Every entry in this file is a machine-learned estimate of what the listed functional would return, not a calculated or measured result. Some random noise has been added.

According to surrogate HSE06, the defect-defect binding energy for the N interstitial next to Zr substituting for Hf in HfSiO4 (I41/amd) (remark: all defects neutral) equals 0.87 eV.
Within surrogate HSE06, the pair binding strength (energy by which the neutral pair lies below its separate neutral constituents) for the first-neighbour pair formed by Si substituting for O and the Te_O substitutional defect in hexagonal La2O3 comes to about -0.36 eV.
If surrogate HSE06 is used for Ni on the Mo sublattice directly beside Nb occupying one Mo site in monolayer MoS2, the resulting pair binding strength (energy by which the neutral pair lies below its separate neutral constituents) is about 0.8 eV.
The surrogate HSE06 value of the binding energy (separated minus paired, all defects neutral) for the Mg-on-Zn substitution and N at an interstitial site in adjacent positions in the zinc-blende ZnS lattice is about 1.3 eV.
We report the surrogate HSE06 binding energy (drop in energy from two distant neutral defects to one neutral pair) for the O adatom immediately neighbouring substitutional As on the S site in monolayer MoS2 as 0.79 eV.
Q: What is the surrogate HSE06 pair binding energy (energy of the isolated neutral defects minus that of the neutral pair) for the nearest-neighbour pair of the O vacancy and the Ni_i defect in MgO (Fm-3m)? A: 4.9 eV.
